Machine-learning estimates for known or invented materials.

formula, symmetry, theory, formation energy per atom [eV per atom]
Ni2ZnS3, "Cmc21, orthorhombic", ML-HSE06 hybrid DFT, -0.61